However they are worded, all statements below give machine-learned estimates of the named method's results, not calculations or measurements. Some random noise has been added.

The pairwise binding energy for substitutional As on the O site immediately neighbouring an empty O lattice site in HfO2 (Pca21) (remark: all defects neutral), according to surrogate HSE06, is 3.54 eV.
In the surrogate HSE06 description of interstitial Pt paired with the Zr-on-Si substitution at nearest-neighbour distance in SiGe, the complex binding energy (sum of the two neutral formation energies minus that of the neutral pair) is 1.6 eV.
The surrogate HSE06 value of the neutral-state binding energy for a single O interstitial as a nearest neighbour of an extra Li atom between lattice sites in SiGe (F-43m) is about 1.10 eV.
The interface segregation energy obtained with surrogate r2SCAN for an interface between amorphous SiO1.22N0.52 and Si(001) containing one Al atom in place of a host Si atom (remark: an idealized interface; a learned potential made the glass) is about -1.18 eV.
The predicted separation energy per unit area (after relaxation, impurity kept on the side that minimizes the energy) for the Au(001)/MgGa2O4(001) (spinel structure) interface after the addition of 2.9e14 F atoms per square centimetre (remark: not checked against measurements), using surrogate r2SCAN, is 0.6 J/m².
The entry for the first-neighbour pair formed by Sb occupying one S site and an extra Nb atom between lattice sites in ZnS records the surrogate HSE06 binding energy (neutral pair relative to its separate neutral parts, positive if bound) as 3.28 eV.
